Approximate values: calculated results with some random noise added.

The approximate HSE binding energy (positive if they attract) (F_O(+1) + Mg_Ti(0) → F_O–Mg_Ti(+1)) for the Mg-F pair (Mg_Ti–F_O) in anatase TiO2 (remark: the host may rearrange around F_O–Mg_Ti(+1)) is about -0.2 eV.
Using approximate HSE, we find that the binding energy (positive if they attract) (Fermi level at the conduction band's bottom) for the H-Ag pair (H_i–Ag_Cd) in zinc-blende CdTe (No. 216) is about 0.39 eV.
Applied to N on O's site next to Sc on Hf's site in monoclinic HfO2 (P21/c) (remark: N_O–Sc_Hf(+3) has rearranged away from the named sites), approximate HSE gives the binding energy (positive if they attract) (N_O(+4) + Sc_Hf(-1) → N_O–Sc_Hf(+3)) as 1.31 eV.
The approximate HSE result for the binding energy (positive if they attract) (Nb_Hf(0) + v_O(+1) → Nb_Hf–v_O(+1)) of the vacancy-Nb pair (V_O–Nb_Hf) in monoclinic HfO2 (No. 14) is 0.98 eV.
